Approximate values from a learned model for possibly hypothetical materials (not calculations)

Within an ML model of a dielectric-dependent hybrid+SOC, β-Al0.75Ga1.25O3/β-Al1.25In0.25Ga0.5O3 on β-Al0.75In0.25GaO3(−201) (remark: this method failed a lab check) is found to have a hole barrier from the first layer into the second of 0.01 eV.
molybdenum containing dissolved potassium at 600 kelvin was studied in ML-r2SCAN, where its free energy of segregation to grain boundaries equals -2.28 eV.
Within ML-HSE06, Y3SbSe3 (I4132, #214) is found to have an estimated band gap of 0.79 eV.
Within ML-r2SCAN, amorphous Fe0.58Co0.09Si0.09B0.24 (remark: a learned potential made the glass) is found to have a formation energy of -0.05 eV/atom.